Surrogate-model predictions

surrogate HSE06 predicts that the As_O-Hf_Ce pair in fluorite CeO2 has an energy gain upon As_O(+3) + Hf_Ce(0) → As_O–Hf_Ce(+3) of 1.06 eV.
surrogate HSE06 predicts that the Nb_Ga-V_Ga pair in β-Ga2O3 has a binding energy (attraction positive) for Nb_Ga(+2) + v_Ga(0) → Nb_Ga–v_Ga(+2) of 0.82 eV.
ML-HSE06 predicts that mobile interstitial Br in charge state +1 in rutile GeO2 has a long-range migration barrier of 0.61 eV.
ML-HSE06 gives one Na atom in an interstitial position with interstitial Cr as its nearest neighbour in ferroelectric orthorhombic HfO2 (remark: shallow levels aren't counted) a +3/+2 charge-state transition energy above the VBM of 2.91 eV.